PbF2 (P6222) / ML-r²SCAN / mh* 2.73 m₀
Sr2CaCl6 (P42/mnm) / ML-r²SCAN+rVV10 / mh* 2.88 m₀
InTa7O19 (P-6c2) / ML-r²SCAN / mh* 5.1 m₀
ZnFe3AsSe4 (P1) / ML-r²SCAN+rVV10 / mh* 2.38 m₀
Ba2CaMg2O5 (R-3m) / ML-r²SCAN / mh* 1.85 m₀
Dy(OH)2Br (P21/m) / ML-r²SCAN+rVV10 / mh* 1.22 m₀
Sr3N2 (C2/m) / ML-r²SCAN / mh* 2.00 m₀
CdSi4TeO9 (P1) / ML-r²SCAN+rVV10 / mh* 6.0 m₀
KAcGe (Pnma) / ML-r²SCAN, without spin-orbit coupling, averaged at 300 K, over all directions / avg. mh* 0.91 m₀
KCaYBr6 (P-31c) / ML-r²SCAN+rVV10 / mh* 4.4 m₀
PtTaTeO6 (C2/c) / ML-r²SCAN / mh* 2.64 m₀
Si(SnO3)2 (R-3) / ML-r²SCAN+U+rVV10 / mh* 4.5 m₀
CoYWO6 (P-31c) / ML-r²SCAN+U / mh* 5.5 m₀
Cs2MgBeAs2 (Ibam) / ML-r²SCAN / mh* 0.85 m₀
Y6Sc9Ga5C15 (Cc) / ML-r²SCAN / mh* 0.76 m₀
SrCrP2O7 (P21/c) / ML-r²SCAN+U / mh* 32.0 m₀
Rb2PdF6 (I41/amd) / ML-r²SCAN / mh* 10.4 m₀
Mg16Sn15SiP32 (I-4) / ML-r²SCAN+rVV10 / mh* 0.87 m₀
Ba12Lu9NbO37 (Cmcm) / ML-r²SCAN / mh* 2.98 m₀
Zn5Hg5Se3S2I10 (C2/c) / ML-r²SCAN / mh* 2.56 m₀
Ac2BeMnO6 (R3m) / ML-r²SCAN+U / mh* 2.28 m₀
Ba(PF3)(PF6)2 (P212121) / ML-r²SCAN / mh* 22.1 m₀
C17H16ClYO (P21) / ML-r²SCAN+rVV10 / mh* 7.9 m₀
Fr5SrLi2Cl9 (P1) / ML-r²SCAN / mh* 6.6 m₀